Machine-learning estimates, not calculations

{"formula": "Pm-3m TmIn3(110) on Pnma TiB(101)", "xc": "ML-estimated r2SCAN+rVV10", "work of separation [J/m^2]": 3.18}